# Predictions of a model fitted to DFT for materials that may not exist

ML-DFT (r2SCAN) predicts that tetragonal Y2MgNiC (P4/mmm) has a shear modulus G of 48.9 GPa. ML-hybrid DFT (HSE06) gives the (1 1 0) face of orthorhombic Sr4FeNbO8 (Cmmm) (from the bulk band edges) an ionization energy of 4.19 eV. ML-hybrid DFT (HSE06) predicts that Ca6Zr7Ti(BO3)14 (R-3) has an estimated bandgap energy of 2.27 eV. ML-hybrid DFT (HSE06) gives FrMnAs2O7 (P-1) an estimated bandgap energy of 3.14 eV. an ML model of a learned potential gives Se53As30Ge9Si8 glass a density of 3.95 g/cm^3. ML-r2SCAN with hybrid band edges gives InAlAs2 with a Zn0.8Si0.2O0.87N0.22 overlayer (remark: a learned potential made the glass; this method failed a lab check) a ΔEc (insulator relative to the semiconductor) of 0.01 eV. ML-r2SCAN+rVV10 with HSE06 band edges gives a CaMg2As2(0001)/cesium fluoride (100) junction a barrier height for holes going from the film to the substrate of 5.74 eV. ML-r2SCAN+rVV10 predicts that a molybdenum(111) contact to monolayer α-In2Se3 (tetrahedral indium down) has a work of adhesion W_adh for rigid separation of 4.82 J m⁻². ML-r2SCAN+rVV10 with HSE06 band edges gives a nickel monoaluminide (110) contact to monolayer molybdenum diselenide (remark: this method failed a lab check) an n-SBH of 0.68 eV. an ML model of the study of a defect (r2SCAN, against HSE06's band edges) gives H in an interstitial position in cubic Sr3CaO4 (Pm-3m) (remark: further charges may be stable) an energy of formation of the defect with the Fermi energy at the gap centre, in the growth limit that favours it of 1.10 eV. ML-r2SCAN+rVV10 gives monolayer MoSi2N4 on WSi2(110) a work of adhesion W_adh for rigid separation of 0.39 J m⁻². an ML model of the study of adsorption in HSE06+D4 (starting from r2SCAN's structures) gives the (0001) face of trigonal La10Bi2Sb2PN4 (P3m1) an energy of adsorption of oxygen from D4-corrected HSE06 of -2.74 eV. ML-DFT (r2SCAN) gives the (1 1 0) face of tetragonal SrCo2P2 (I4/mmm) an E_ads(C) from r2SCAN of 2.84 eV. ML-r2SCAN+rVV10 with HSE06 band edges gives a CuBS2(101)/titanium cobalt antimonide (110) junction a barrier height for holes going from the film to the substrate of -0.44 eV. ML-DFT (r2SCAN) gives trigonal Ca2H3Br (P-3m1) (remark: without LO-TO splitting) a maximum zone-center phonon frequency (no LO-TO splitting) of 1047 1/cm. ML-DFT (r2SCAN) predicts that tetragonal Fe5CoRh2 (I4/mmm) has an unscreened plasma frequency of 5.29 eV. ML-DFT (r2SCAN) predicts that a neutral vacant N site in monoclinic ScBi7N8 (Cm) (in the nitrogen-rich limit) has a formation enthalpy of 0.04 eV. ML-r2SCAN+rVV10 gives Se37Ga32As23In8 glass (remark: a learned potential made the glass) a density of 5.10 g/cm^3. ML-r2SCAN+rVV10 gives a film of potassium(110) on C54-structured titanium disilicide (001) (remark: this method failed a lab check) a W_sep of 0.82 J m⁻². ML-r2SCAN+rVV10 predicts that Cd4SeS3 (Pmn21) has a heat of formation of -0.78 eV atom⁻¹. ML-HSE06 + spin-orbit coupling gives the junction between indium phosphide and Al0.25Ga0.75As0.375Sb0.625, (001) orientation, at the in-plane lattice constant of InP (remark: this method failed a lab check) a barrier height for holes going from the first layer to the second layer of -0.85 eV. ML-hybrid DFT (HSE06) predicts that the (010) surface of Cu2HgSiS3Se (Cm) (from the bulk band edges) has an ionization energy of 6.21 eV. ML-DFT (r2SCAN) gives the NbRu/hafnium silicate interface (remark: a learned potential made the glass; this method failed a lab check) an effective metal work function of 4.25 eV. an ML model of a learned potential predicts that S47As39Sb14 glass has a density of 3.62 g/cm^3. ML-r2SCAN+rVV10 gives yttrium orthosilicate (11-1) on SrBi2O4(100) (remark: this method failed a lab check) a W_sep of 0.68 J m⁻². ML-r2SCAN+rVV10 gives Te64Sb24Ag7Ge5 glass (remark: a learned potential made the glass) a Young's modulus of 23.4 GPa. ML-r2SCAN with HSE06 band edges gives Ca-site Na in cuspidine (Ca4Si2O7F2) (in the growth environment that most promotes this defect) (remark: further charges may be stable) a formation energy (EF = Eg/2) of -0.38 eV. ML-DFT (r2SCAN) predicts that tetragonal CdAl4Sb2O12 (P-4) has a valence-band hole effective mass of 5.3 m_e. ML-r2SCAN+rVV10 with HSE06 band edges predicts that a rhodium(111) contact to monolayer palladium disulfide (remark: this method failed a lab check) has an n-SBH of 0.80 eV. ML-DFT (r2SCAN) gives the (1 0 0) face of orthorhombic RhFeB2 (Pmma) a H2O adsorption energy using the regularized-restored SCAN (r²SCAN) functional of -0.56 eV. ML-r2SCAN+rVV10 with HSE06 band edges predicts that P63/mmc AuSn(10-10) on P212121 GeF2(011) (remark: this method failed a lab check) has an n-SBH of 2.21 eV. ML-r2SCAN0 gives orthorhombic Ba6Ti2Te5S5 (P212121) (remark: without LO-TO splitting) a maximum zone-center phonon frequency (no LO-TO splitting) of 447 1/cm.